ML-r²SCAN+U predicts that Ni2MnSbO6 [P21/m] has a predicted E_gap of 1.13 eV.
ML-r²SCAN+rVV10 predicts that bilayer VPS4 (remark: this method failed a lab check) has an interfacial work of separation of 0.246 J/m^2.